CuGa3As2Se2 [P-4m2], Cu vacancy by ML-r²SCAN+rVV10 with HSE06 band edges (remark: further charges may be stable) → transition level ε(0/-1) measured from the VBM 0.04 eV
Ba3CaAg8Si4S16 [F222] by ML-r²SCAN → electronic contribution to the dielectric constant from r2SCAN 5.74
1L-MoSi₂N₄ contacted by HfTe₂ by ML-r²SCAN+rVV10 with HSE06 band edges (remark: this method failed a lab check) → ΦBn 1.24 eV
monolayer HfS2 on Ir(100) by ML-r²SCAN+rVV10 → unrelaxed work of separation W_sep 2.03 J/m^2
Ag₄Ga₉In₃LaBa₃ [P2/m] by ML-r²SCAN → estimated band-gap energy 0.00 eV
Sn [I4₁/amd], single zinc impurity atom by ML-r²SCAN → solution energy relative to the elemental solute 0.35 eV
Pm-3m ScPd3(100) on Cmcm BaPdS2(110) by ML-r²SCAN+rVV10 (remark: this method failed a lab check) → separation work 1.62 J/m^2
AgInCr₄Te₈ [Cccm] by ML-HSE → estimated band-gap energy 0.00 eV
Al₃AsS₃ [Cm], V_{As}, under the most favorable growth conditions for the defect by ML-r²SCAN+rVV10 with HSE06 band edges (remark: further charges may be stable) → formation energy with the Fermi level at midgap 2.47 eV
Bi₂Li₂Cs₂O₅ (101) [Pnna], from the bulk band edges by ML-r²SCAN → ionization potential (IP) 4.10 eV
Pt₅CoFe₂ (101) [P4/mmm] by ML-r²SCAN → work function φ 4.77 eV
MgNa₂SiO₄ [Pna2₁] by ML-r²SCAN+rVV10 → incompressibility 75 GPa
BeBaSiSe₄ [Ama2] by ML-r²SCAN+rVV10 (remark: without LO-TO splitting) → highest Γ-point phonon frequency 538 cm⁻¹
Tb3CuSiS7 [P-1], at 300 K by ML-r²SCAN → isotopically pure lattice thermal conductivity 1.81 W m⁻¹ K⁻¹
1L-WSe₂ contacted by VS₂ by ML-r²SCAN+rVV10 with HSE06 band edges (remark: this method failed a lab check) → ΦBn 1.75 eV
amorphous Zr63W37 oxide by ML-r²SCAN with HSE06's shift (remark: a learned potential made the glass; this method failed a lab check) → estimated optical band gap (Tauc) 4.19 eV
VAl₂Sc₃ [Cmcm] by ML-r²SCAN → formation energy from the elements -0.29 eV/atom
CdIr2(AsO4)2(OH)2·4H2O [P21/c] by ML-HSE → estimated band-gap energy 3.26 eV
Fe₂GdSi₂ [P4/nmm] by ML-r²SCAN → plasma frequency 3.05 eV
Cu₂SrO₄ [I4₁/a], S_{O} by ML-r²SCAN with HSE06 band edges (remark: further charges may be stable) → transition level ε(+1/0) measured from the VBM 1.05 eV
InCo₂Y [Fm-3m] by ML-r²SCAN → estimated band-gap energy 0.00 eV
ScTa₂B₆ (0001) [P6/mmm] by ML-r²SCAN → surface energy 3.21 J/m^2
Au₉Ru₆Ca₂Rb (011) [Fmmm] by ML-r²SCAN → surface energy 0.91 J/m^2
MgSSe (Se content 81.25%)/In₀.₃₁₂₅Al₀.₆₈₇₅As₀.₅₆₂₅Sb₀.₄₃₇₅ heterojunction, strained to InP (001) by ML-HSE06 + SOC (remark: this method failed a lab check) → valence band offset of MgS₀.₁₈₇₅Se₀.₈₁₂₅ with respect to In₀.₃₁₂₅Al₀.₆₈₇₅As₀.₅₆₂₅Sb₀.₄₃₇₅ -2.17 eV